A fitted model's guesses.

When Mn1 Zr3 [Immm] is calculated with ML-r²SCAN, the largest intraband plasma frequency is 4.07 eV.

When La2 Mg8 Sb1 [C2/m] is calculated with ML-r²SCAN, the largest intraband plasma frequency is 3.26 eV.

When Mn1 Sc4 Zn5 [P4/mmm] is calculated with ML-r²SCAN, the largest intraband plasma frequency is 4.04 eV.

When Au3 Bi3 Sr1 [C2] is calculated with ML-r²SCAN, the largest intraband plasma frequency is 3.25 eV.

When Zr2PdGe2 [C2/m] is calculated with ML-r²SCAN, the largest intraband plasma frequency is 2.86 eV.

We ran ML-r²SCAN on Ga7 Pt2 Ti1 [P-4m2] and found that its largest intraband plasma frequency is 4.47 eV.

We ran ML-r²SCAN on Au1 Mg2 Zr3 [Pm] and found that its largest intraband plasma frequency is 3.16 eV.

We ran ML-r²SCAN on Cu1 Ge3 Pr1 Sr1 [Fmmm] and found that its largest intraband plasma frequency is 3.55 eV.

When Al1 Pd2 [Pnma] is calculated with ML-r²SCAN, the largest intraband plasma frequency is 5.61 eV.

When Ce10 Cu1 La8 Mg1 [P-4m2] is calculated with ML-r²SCAN, the largest intraband plasma frequency is 2.13 eV.

When In5 S3 [I4/mcm] is calculated with ML-r2SCAN+rVV10, the largest intraband plasma frequency is 2.84 eV.

When La2Zn3Co6 [Cmcm] is calculated with ML-r²SCAN, the largest intraband plasma frequency is 2.45 eV.